Output of a DFT surrogate for real and hypothetical materials:

Q: What does ML-r2SCAN give for the Al host with Mn solute at T = 650 K?
A: The grain boundary segregation free energy is -0.09 eV.

Task: estimate the ML-r2SCAN result for the Al host with Br solute at T = 800 K.
Answer: grain boundary segregation free energy -1.60 eV

Task: estimate the ML-r2SCAN result for the Al host with Te solute at T = 900 K.
Answer: grain boundary segregation free energy -1.07 eV

Q: What does ML-r2SCAN give for the Rh host with Sr solute at T = 700 K?
A: The grain boundary segregation free energy is -1.82 eV.

Task: estimate the ML-r2SCAN result for the Ru host with P solute at T = 500 K.
Answer: grain boundary segregation free energy -1.42 eV

Task: estimate the ML-r2SCAN result for the W host with Cd solute at T = 600 K.
Answer: grain boundary segregation free energy -1.45 eV

Task: estimate the ML-r2SCAN result for the Al host with Cd solute at T = 800 K.
Answer: grain boundary segregation free energy -0.37 eV

Task: estimate the ML-r2SCAN result for the Ti host with Ir solute at T = 500 K.
Answer: grain boundary segregation free energy -0.53 eV

Q: What does ML-r2SCAN give for the Ni host with Zr solute at T = 750 K?
A: The grain boundary segregation free energy is -1.12 eV.

Q: What does ML-r2SCAN give for the Pd host with La solute at T = 650 K?
A: The grain boundary segregation free energy is -0.93 eV.

Task: estimate the ML-r2SCAN result for the Al host with P solute at T = 450 K.
Answer: grain boundary segregation free energy -0.61 eV

Q: What does ML-r2SCAN give for the Au host with H solute at T = 700 K?
A: The grain boundary segregation free energy is -0.13 eV.

Task: estimate the ML-r2SCAN result for the Co host with Mo solute at T = 800 K.
Answer: grain boundary segregation free energy -0.28 eV

Q: What does ML-r2SCAN give for the Mo host with Ti solute at T = 650 K?
A: The grain boundary segregation free energy is -0.10 eV.

Task: estimate the ML-r2SCAN result for Se in Ru at 750 K.
Answer: grain boundary segregation free energy -1.20 eV

Q: What does ML-r2SCAN give for the Ni host with P solute at T = 750 K?
A: The grain boundary segregation free energy is -1.02 eV.

Task: estimate the ML-r2SCAN result for B in Ir at 400 K.
Answer: grain boundary segregation free energy -1.69 eV

Q: What does ML-r2SCAN give for the Pt host with Bi solute at T = 900 K?
A: The grain boundary segregation free energy is -0.66 eV.

Task: estimate the ML-r2SCAN result for the Cu host with Be solute at T = 750 K.
Answer: grain boundary segregation free energy -0.40 eV

Q: What does ML-r2SCAN give for In in Al at 900 K?
A: The grain boundary segregation free energy is -0.49 eV.

Q: What does ML-r2SCAN give for the Mo host with As solute at T = 400 K?
A: The grain boundary segregation free energy is -1.30 eV.

Q: What does ML-r2SCAN give for the Au host with Se solute at T = 500 K?
A: The grain boundary segregation free energy is -0.49 eV.

Q: What does ML-r2SCAN give for the Mo host with Sr solute at T = 400 K?
A: The grain boundary segregation free energy is -2.23 eV.

Task: estimate the ML-r2SCAN result for the Ni host with Mn solute at T = 900 K.
Answer: grain boundary segregation free energy -0.21 eV

Task: estimate the ML-r2SCAN result for the Cu host with Sn solute at T = 400 K.
Answer: grain boundary segregation free energy -0.63 eV

Task: estimate the ML-r2SCAN result for the Ni host with Ti solute at T = 750 K.
Answer: grain boundary segregation free energy -0.39 eV

Task: estimate the ML-r2SCAN result for Fe in Al at 800 K.
Answer: grain boundary segregation free energy -0.35 eV

Q: What does ML-r2SCAN give for the Au host with Tl solute at T = 400 K?
A: The grain boundary segregation free energy is -0.42 eV.

Task: estimate the ML-r2SCAN result for the Cu host with Mn solute at T = 800 K.
Answer: grain boundary segregation free energy -0.23 eV

Task: estimate the ML-r2SCAN result for Tc in hcp Co at 850 K.
Answer: grain boundary segregation free energy -0.22 eV

Task: estimate the ML-r2SCAN result for Se in Cu at 850 K.
Answer: grain boundary segregation free energy -0.78 eV

Task: estimate the ML-r2SCAN result for the Co host with Tl solute at T = 550 K.
Answer: grain boundary segregation free energy -0.93 eV